{"formula": "hexagonal intermetallic BaZr₃Cr₄", "sg": "P6₃/mmc", "xc": "ML-r²SCAN", "real part of the relative permittivity at 633 nm": 0.9}
{"formula": "tetragonal PdPtGeSi₂", "sg": "I4mm", "xc": "ML-r²SCAN", "real part of the relative permittivity at 633 nm": -1.1}